These calculated values have been blurred a little, so none is exact

approximate HSE06 gives a single Zn atom replacing Ga and substitutional N on the As site side by side in zinc-blende GaAs (F-43m) an equilibrium binding energy at the valence band's top of 0.49 eV.
approximate HSE06 predicts that S on O's site next to W on Hf's site in monoclinic HfO2 (P21/c) (remark: S_O–W_Hf(+8) may not be converged; the host may rearrange around S_O–W_Hf(+8); S_O(+8) may not be converged; a level of S_O–W_Hf may be missing) has a binding energy (positive if they attract) (Fermi level at the host's own trapped hole's level) of -2.74 eV.
approximate HSE06 predicts that Ga at a Zn site next to Si replacing a Zn atom in wurtzite ZnO has an association energy for Ga_Zn(+1) + Si_Zn(+2) → Ga_Zn–Si_Zn(+3) of -1.08 eV.
approximate HSE06 gives a single P atom replacing Si next to the S-on-O substitution in quartz (SiO2) (P3221) a pair binding energy at total charge +2 of -1.07 eV.
approximate HSE06 gives Ge on Ga's site next to a vacancy of O in β-Ga2O3 (C2/m) (remark: Ge_Ga–v_O(+3) has rearranged away from the named sites) an energy lowering upon pairing, Ge_Ga(+1) + v_O(+2) → Ge_Ga–v_O(+3) of -0.49 eV.
approximate HSE06 predicts that a complex of substitutional beryllium on the boron sublattice and a vacancy on the nitrogen site in cubic BN (remark: v_N can rearrange into a lower defect) has a binding energy of the pair in charge state -1 of 0.86 eV.
approximate HSE06 predicts that a Ca_Al substitution beside a C_Al substitution in alpha-Al2O3 (R-3c) has a complex binding energy for total charge 0 of 1.03 eV.
approximate HSE06 gives substitutional F on the O sublattice next to Y at a Hf site in HfZrO4 (Pc) (an ordered alloy) an energy gain upon F_O(+1) + Y_Hf(-1) → F_O–Y_Hf(0) of 0.75 eV.
approximate HSE06 gives a nearest-neighbor pair of S at a N site and Cd in place of one Ga atom in wurtzite GaN (P63mc) a complex binding energy for total charge 0 of 0.44 eV.
approximate HSE06 gives a complex of substitutional F on the O sublattice and a missing Be atom in wurtzite BeO a binding energy for F_O(+1) + v_Be(0) → F_O–v_Be(+1) of 1.36 eV.
approximate HSE06 gives the C_N-C_N complex in sinoite (Si2N2O) a binding energy at E_F = mid-gap of -0.23 eV.
approximate HSE06 predicts that a vacant oxygen site next to a vacancy on the titanium site in tetragonal SrTiO3 (I4/mcm) (remark: sensitive to the host's soft mode; the perfect host can distort, which the reference lacks; the host may rearrange around v_O–v_Ti(+2); a lower state of v_O–v_Ti(+2) may be missing; the host may rearrange around v_Ti(0); v_Ti can rearrange into a lower defect) has a binding energy (Fermi level at the host's own trapped hole's level) of 1.12 eV.